README: all listed values are machine-learned estimates of what the stated method would give and should not be cited as calculations or measurements. Some random noise has been added.

This section concerns the 1NN complex of substitutional Cu on the Si site with H occupying one Ge site in SiGe, ordered as zinc blende (the real alloy is random), whose binding energy (energy released when two neutral defects form a neutral pair) in ML-predicted HSE06 is 1.9 eV.
Within the ML-predicted HSE06 approximation, the pair binding energy for the nearest-neighbour pair of the Pt_i defect and one vanadium atom in place of a host In atom in InP (remark: all defects neutral) takes the value about 0.96 eV.
We report the ML-predicted HSE06 binding energy (separated minus paired, all defects neutral) for an extra Pt atom between lattice sites as a nearest neighbour of an extra Zr atom between lattice sites in Ge as 1.1 eV.
Modelling the Cu-on-N substitution in the first coordination shell of F substituting for O in orthorhombic Si2N2O with ML-predicted HSE06, one finds that the binding energy (cost of moving the two defects far apart, all species neutral) is 3.2 eV.
Density functional theory with ML-predicted r2SCAN+rVV10 puts the work of separation (relaxed separated slabs minus the joined interface, per unit area, with the impurity on its preferred side) for an overlayer of Os(0001) on fluorite-type CaF2(111) with H at a coverage of 0.15 ML at the buried interface (remark: this method failed a lab check: a work of adhesion's change between two substrates) at 0.4 J/m2.
Based on ML-predicted HSE06, the pairing energy (isolated neutral defects minus neutral pair, positive if bound) for the nearest-neighbour configuration of the Pd_i defect and a single O interstitial in α-Al2O3 is estimated at 3.2 eV.
System: Ta(110) on NaCl(001) (rock salt structure) with Cl impurities at 6.5e14 cm⁻² where the two meet (remark: not checked against measurements); functional: ML-predicted r2SCAN; relaxed work of separation (impurity left on the energetically preferred surface): 0.0 J/m2.
The interface segregation energy obtained with ML-predicted r2SCAN for the amorphous In0.8Nb0.2O1.7/Si(001) interface with Ga on the Si sublattice (remark: an idealized interface; a learned potential made the glass) is 0.2 eV.
Applied to the Rh(001)/BaWO4(001) (scheelite structure) junction incorporating 3.2e14 atoms/cm² of N (remark: this method failed a lab check: a work of adhesion's change between two substrates), ML-predicted r2SCAN+rVV10 gives the relaxed separation work (lower of the values for leaving the impurity on the film or on the substrate) as 0.79 J/m2.
The interface segregation energy (lowest-energy interface site minus semiconductor bulk site) for the Sc2Pt/Si(110) interface with a single Be atom replacing Si (remark: an idealized interface), according to ML-predicted r2SCAN, is -2.2 eV.
The segregation energy (dopant energy at the best interface site minus that inside the semiconductor) obtained with ML-predicted r2SCAN for the Be-on-Si substitution at the boundary between Si(001) and a film of BaSi6 (relaxed from COD 8103027) (remark: an idealized interface) is about -1.5 eV.
According to ML-predicted HSE06, the sequential binding energy (energy with which the preformed neutral cluster holds one further neutral interstitial) for germanium containing interstitial Cr attached to a vacant site bordered by three Sb in substitutional positions equals 1.79 eV.
For reference, the ML-predicted HSE06 interstitial-to-cluster binding energy for interstitial B trapped by a vacancy with three Se on neighbouring lattice sites in Ge (Fd-3m) (remark: all defects neutral) is 1.51 eV.
This section concerns the 1NN complex of substitutional Ge on the Ti site with Br substituting for O in tetragonal SrTiO3, whose binding energy (drop in energy from two distant neutral defects to one neutral pair) in ML-predicted HSE06 is 0.57 eV.
The value we adopt for the ML-predicted r2SCAN+rVV10 relaxed separation work of B-ended TiB2(0001) (aluminium diboride structure) coated with Li(110), with 3.8e14 H atoms per square centimetre at the boundary (remark: this method has passed no lab check, and failed one on pairs that react) is 3.9 J/m2.
Modelling an interstitial B atom immediately neighbouring a single B atom replacing Si in SiGe (F-43m) with ML-predicted HSE06, one finds that the binding energy (separated minus paired, all defects neutral) is about 2.2 eV.
